| formula | space group | case | functional | remark | result |
|---|---|---|---|---|---|
| NbSe₂ contact to 1L-PtSe₂ | - | - | ML-r2SCAN+rVV10 with HSE06 band edges | this method failed a lab check | n-SBH 1.3 eV |
| BGa₁₅Zr₃₂ | Cm, No. 8 | - | ML-GGA-PBEsol | - | shear modulus 58 GPa |
| Ibam Ba2ZnSb2(110) on I222 Ag2BaSnS4(100), fit 2 | - | - | ML-r2SCAN+rVV10 | this method failed a lab check | W_sep 0.6 J m⁻² |
| La₄Sn₈Zn | Pmm2, No. 25 | - | ML-r2SCAN meta-GGA | - | ΔEf -0.7 eV per atom |
| SnO₂–Ga₂O₃–SiO₂ glass (81.6 mol% SnO₂, 14.9 mol% Ga₂O₃, 3.4 mol% SiO₂) | - | - | ML-r2SCAN+rVV10 | a learned potential made the glass | E-modulus 128 GPa |
| amorphous Ge69Mn21B10 oxynitride with 40% N | - | - | ML-r2SCAN meta-GGA | a learned potential made the glass | dielectric constant κ (static) 10 |
| Hf₆PdSi₂Zn | I-42m, No. 121 | - | ML-r2SCAN, from the Fermi surface | - | average Drude plasma frequency 2.6 eV |
| cubic Ir(110) on top of rhombohedral Ba₃W₂O₉(01-12) | - | - | ML-r2SCAN+rVV10 with HSE06 band edges | this method failed a lab check | n-SBH 1.6 eV |
| Ag₂HgSSnTe₃ | Cm, No. 8 | T = 300 K | ML-r2SCAN+rVV10 | - | isotopically pure lattice thermal conductivity 0.4 W/(m K) |
| Gd₂Li₃NbO₅ | Pm, No. 6 | - | ML-HSE06 hybrid DFT | - | optical permittivity ε_opt 6.0 |
| interface of La₀.₅Bi₀.₅ScO₃ with Ba₀.₅Sr₀.₅Hf₀.₂₅Sn₀.₇₅O₃, pseudomorphic on SrTiO₃(001) | - | - | an ML model of a dielectric-dependent hybrid+SOC | this method failed a lab check | valence band offset (first layer relative to the second layer) 1.7 eV |
| Rh | P6₃/mmc, No. 194 | dilute-limit Zn incorporation | ML-r2SCAN meta-GGA | - | enthalpy of dissolution of the solute from its elemental form -0.6 eV |
| O₈SrTi₂Y₂ | P-3, No. 147 | T = 300 K | ML-r2SCAN meta-GGA | - | isotopically pure lattice thermal conductivity 3 W/(m K) |
| Si₀.₈₉Mg₀.₁₁O₁.₅₂N₀.₂₅ glass | - | - | an ML model of a learned potential | - | dens. 2.4 g/cm³ |
| InMgO₂ | Cmmm, No. 65 | - | ML-r2SCAN meta-GGA | - | bulk modulus K 117 GPa |
| AsIn₂Se₃Te₂ | C2/c, No. 15 | - | ML-r2SCAN+rVV10 | - | shear modulus 11 GPa |
| Au₄Ba₂GaMg₃ | P-4m2, No. 115 | - | ML-r2SCAN meta-GGA | - | estimated Eg 0.0 eV |
| K₃PaPu₂Se₆ | C2/m, No. 12 | - | ML-HSE06 hybrid DFT | - | estimated Eg 0.0 eV |
| C18H13Cl2GeO3 | P-1 | - | ML-r2SCAN+rVV10 | - | electron band mass 6 mₑ |
| SiO₂–BaO glass (85 mol% SiO₂, 15 mol% BaO) | - | - | ML-r2SCAN meta-GGA | a learned potential made the glass | dielectric constant κ (static) 5.7 |
| interface of LaGaO₃ with PbSnO₃, pseudomorphic on GdScO₃(001) | - | - | an ML model of a dielectric-dependent hybrid+SOC | this method failed a lab check | valence band offset (first layer relative to the second layer) -0.6 eV |
| Cd₄O₁₂Ti₃Zr | I4mm, No. 107 | Cd vacancy diffusion, ion charge: 2, path: the easiest | ML-r2SCAN on a learned potential's paths | - | migration energy ΔEm 1.9 eV |
| Mg₄Ni₅V₆Y₁₅ | P4/mmm, No. 123 | - | ML-r2SCAN meta-GGA | - | ΔEf -0.1 eV per atom |
| (001) Br₆CsIn₅ surface | C2/m, No. 12 | - | ML-r2SCAN+rVV10 | - | surface energy γ 0.2 J m⁻² |
| AgTaO3/K0.5Na0.5NbO3 on Ca0.5Pb0.5Zr0.5Hf0.5O3(001) | - | - | an ML model of a dielectric-dependent hybrid+SOC | this method failed a lab check | conduction band offset (second layer relative to the first layer) -0.7 eV |
| Ga₂N₄Zn₃ | C2/c, No. 15 | - | ML-r2SCAN meta-GGA | - | optical permittivity ε_opt 7.0 |
| BaCs₆O₆Sr₂ | R-3, No. 148 | - | ML-r2SCAN meta-GGA | - | ε_elec from r2SCAN 3.6 |
| Ir₄Li₃MoNb₃Si₄ | R3m, No. 160 | temperature: 300 | ML-r2SCAN meta-GGA | - | average lattice thermal conductivity κL at room temperature without isotope scattering (Boltzmann transport equation, r2SCAN) 21 W/(m K) |
| CuNiRuIn | F-43m | - | ML-r2SCAN meta-GGA | - | free-carrier plasma frequency 4.3 eV |
| F₈In₂Pb | C2/m, No. 12 | - | ML-r2SCAN meta-GGA | - | electron band mass 0.7 mₑ |
| Al₃GaS₆ | Pm, No. 6 | - | ML-r2SCAN+rVV10 | - | bulk modulus K 45 GPa |
| NiAl(110)/Sr-terminated SrHfO₃(101) | - | - | ML-r2SCAN+rVV10 | this method failed a lab check | W_sep 1.3 J m⁻² |